Estimates, from a fitted model

# ML-estimated bulk modulus [GPa]; ML-estimated average volume per atom [Å³/atom]; ML-estimated melting point [K]; ML-estimated highest optical mode frequency [cm⁻¹]
Cr4O5 is 170 9.9 2100 618
manganese indium oxide (Mn0.96In2.04O4) is 160 13.0 2000 621
cubic erbium ruthenium selenide (Er2Ru2Se7) (Fd-3m) is 90 21 1500 250
hexagonal titanium iron ruthenium carbide (Ti3Fe1.045Ru0.055C1.8) (P6_3/mmc) is 190 11.9 2100 635
LaCI is 33 28 1400 1304
intermetallic NiAg7 is 110 16.3 1200 194